ML-r2SCAN gives Nd<sub>2</sub>Ti<sub>2</sub>O<sub>7</sub> (Fd-3m) a static permittivity of 179.

ML-r2SCAN gives Th<sub>2</sub>ZrO<sub>6</sub> (C2/c) a static permittivity of 22.1.

ML-r2SCAN gives Sc<sub>2</sub>ZrWO<sub>8</sub> (I-4) a static permittivity of 36.3.

ML-r2SCAN predicts that Cs<sub>2</sub>Pb(IO<sub>3</sub>)<sub>6</sub> (R-3) has a static permittivity of 12.4.